Surrogate-model predictions

formula, method, remark, result
tetragonal Ta5Si3 (110) on top of cubic LaMg (110), surrogate r2SCAN+rVV10, -, ideal work of separation (W_sep) 2.8 J m⁻²
rhombohedral PdCoO2 (0001) on top of tetragonal LaOCl (001), surrogate r2SCAN+rVV10, this method failed a lab check: work of separation, ideal work of separation (W_sep) 1.1 J m⁻²
α-Ga (001) on top of cubic TmAu (111), surrogate r2SCAN+rVV10, -, ideal work of separation (W_sep) 2.4 J m⁻²
cubic LaAlO3 (110) on top of monoclinic MnPS3 (001), surrogate r2SCAN+rVV10, -, ideal work of separation (W_sep) 0.3 J m⁻²
Fd-3m NdPt2(100) on I-4 ZnAl2Se4(001), surrogate r2SCAN+rVV10, this method failed a lab check: work of separation, ideal work of separation (W_sep) 2 J m⁻²
hexagonal Ta3AlC2 (0001) on top of hexagonal ZnO (0001)B, surrogate r2SCAN+rVV10, this method failed a lab check: work of separation, ideal work of separation (W_sep) 4.1 J m⁻²
I4/mmm TiH2(101) on I4/mmm Pa(110), surrogate r2SCAN+rVV10, -, ideal work of separation (W_sep) 2.4 J m⁻²
hexagonal Ti5Si3 (10-10) on top of orthorhombic OsP2 (010), surrogate r2SCAN+rVV10, this method failed a lab check: work of separation, ideal work of separation (W_sep) 3.8 J m⁻²
orthorhombic SrGd2O4 (001) on top of cubic RbBr (110), surrogate r2SCAN+rVV10, -, ideal work of separation (W_sep) 0.4 J m⁻²
cubic ScSe (100) on top of cubic YH2 (111), surrogate r2SCAN+rVV10, -, ideal work of separation (W_sep) 0.9 J m⁻²
C2/m BaBiO3(010) on Pm-3m BaZrO3(110), surrogate r2SCAN+rVV10, -, ideal work of separation (W_sep) 2.4 J m⁻²
Fm-3m HfN(100) on R-3m NaYS2(0001), surrogate r2SCAN+rVV10, this method failed a lab check: work of separation, ideal work of separation (W_sep) 0.4 J m⁻²
cubic SrF2 (111) on top of rhombohedral GeSb2Te4 (0001), surrogate r2SCAN+rVV10, -, ideal work of separation (W_sep) 0.3 J m⁻²
Ca (111) deposited on pseudobrookite-structured Ta3N5 (110), surrogate r2SCAN+rVV10, this method failed its lab check, separation work 1.9 J m⁻²
I4/mmm WSi2(001) on P63/mmc Nd(0001), surrogate r2SCAN+rVV10, -, ideal work of separation (W_sep) 3.4 J m⁻²
β′-TaRu (101) on top of tetragonal YSi2 (103), surrogate r2SCAN+rVV10, -, ideal work of separation (W_sep) 3.4 J m⁻²